Estimated by a model fitted to DFT

Q: What does ML-estimated r2SCAN+rVV10 give for I-42d AgGaSe2(110) on Cmc21 Bi2SiO5(110)?
A: The ideal work of separation is 0.86 J/m².